Machine-learning estimates for materials that may not exist (not first-principles results):

- (331̄) LaNiGa₆ surface in Cc: ML-r2SCAN meta-GGA surface energy per unit area 0.93 J m⁻²